Surrogate-model predictions

[ML-estimated r2SCAN+rVV10] tetragonal FePd(001)/tetragonal CaMoO4(001) interface (remark: this method failed a lab check: work of separation): work of separation = 1.95 J/m²